Q: What does ML-r²SCAN+rVV10 give for Sn(100) on La2SiO5(100) (X1 oxyorthosilicate structure) (remark: this method failed a lab check)?
A: The W<sub>sep</sub> is 0.70 J m-2.

Task: estimate the ML-HSE result for Ca<sub>2</sub>InO<sub>6</sub>V (space group P2<sub>1</sub>/c, monoclinic).
Answer: clamped-ion dielectric permittivity ε(∞) 5.01

Task: estimate the ML-r²SCAN+rVV10 with HSE06 band edges result for a film of orthorhombic Ir<sub>2</sub>Si (001) on tetragonal AgAlSe<sub>2</sub> (101) (remark: this method failed a lab check).
Answer: electron barrier height 1.11 eV

Q: What does ML-r²SCAN give for MnNi<sub>6</sub>SbZn<sub>8</sub> (space group Pmm2, orthorhombic)?
A: The ħω_p (r²SCAN) is 3.83 eV.

Task: estimate the ML-r²SCAN result for the (100) NbOs<sub>8</sub>Ta surface (space group P4/m, tetragonal).
Answer: work function Φ 4.58 eV

Task: estimate the ML-HSE result for Te<sub>6</sub>TiZr<sub>2</sub> (space group C2/m, monoclinic).
Answer: predicted band gap E<sub>g</sub> 0.00 eV

Q: What does ML-r²SCAN give for BaCuIrO5 (space group Pccm) (at 300 K)?
A: The isotopically pure lattice thermal conductivity is 4.7 W m-1 K-1.

Q: What does ML-r²SCAN+rVV10 with HSE06 band edges give for zinc blende-structured SiC (110) covered by W (110)?
A: The electron barrier height is 0.52 eV.

Task: estimate the ML-r²SCAN+rVV10 result for single-layer HfSe<sub>2</sub> supported on Ru (11-20).
Answer: unrelaxed W<sub>sep</sub> 2.11 J m-2

Task: estimate the ML-r²SCAN+rVV10 with HSE06 band edges result for a film of trigonal Ta<sub>2</sub>C (10-10) on α-SrUO<sub>4</sub> (11-20) (remark: this method failed a lab check).
Answer: electron barrier height 0.47 eV

Task: estimate the ML-r²SCAN+U result for Cs2Cu2(SeO3)3 (space group P21/c).
Answer: predicted band gap E<sub>g</sub> 1.99 eV

Task: estimate the ML-r²SCAN with HSE06 band edges result for F-terminated diamond (100) covered by Nb<sub>3</sub>Pb (remark: this method failed a lab check).
Answer: electron barrier height 0.84 eV

Q: What does ML-HSE give for C14H12O5 (space group P-1)?
A: The predicted band gap E<sub>g</sub> is 3.39 eV.

Task: estimate the ML-r²SCAN with HSE06's shift result for a-In<sub>0.44</sub>Al<sub>0.41</sub>K<sub>0.1</sub>Zn<sub>0.05</sub>O<sub>1.375</sub> (remark: a learned potential made the glass; this method failed a lab check).
Answer: predicted optical gap E<sub>opt</sub> from Tauc extrapolation 3.00 eV

Q: What does ML-r²SCAN+rVV10 with HSE06 band edges give for a film of fcc Cu (110) on tetragonal Zn<sub>3</sub>P<sub>2</sub> (001) (remark: this method failed a lab check)?
A: The electron barrier height is 0.82 eV.

Q: What does ML-HSE give for corundum-type Mg<sub>4</sub>Nb<sub>2</sub>O<sub>9</sub>?
A: The static k value is 13.4.